Estimates for ideal, clean interfaces

estimated r²SCAN+rVV10 run on R-3m PtTe(0001) on P63mc InN(0001)B (remark: this method failed a lab check: work of separation) finished: W_sep = 0.94 J/m^2
estimated r²SCAN+rVV10 run on TiC (100) on top of BaAl2Te4 (100) (remark: this method failed a lab check: work of separation) finished: W_sep = 0.3 J/m^2
estimated r²SCAN+rVV10 run on Pnma ZrPtGe(100) on Pm-3m NiAl(110) finished: W_sep = 3.25 J/m^2
estimated r²SCAN+rVV10 run on Cmcm ZrGe2(010) on C2/m Nb2Se(001) finished: W_sep = 1.65 J/m^2
estimated r²SCAN+rVV10 run on Cmce CoGe2(111) on R-3c Zr3O(10-11) finished: W_sep = 3.32 J/m^2
estimated r²SCAN+rVV10 run on Ta5Si3 (110) on top of TaN (11-20) (P-6m2) finished: W_sep = 4.19 J/m^2
estimated r²SCAN+rVV10 run on P63mc CdSe(10-10) on P42/ncm AuBr(001) finished: W_sep = 0.23 J/m^2
estimated r²SCAN+rVV10 run on LaCd (110) on top of YGe (010) finished: W_sep = 1.83 J/m^2